Crystal; Space group; Functional; Average electron effective mass [mₑ]
K2Se22Zn21; Pm, No. 6; ML-r²SCAN+rVV10; 0.161